Predictions of a model fitted to DFT for possibly hypothetical materials (not calculations)

Task: estimate the ML-DFT (r2SCAN) result for BaSrNb2Al5Cu5Ru2 [Cm].
Answer: interband contribution to ε2 at 2 eV 19.8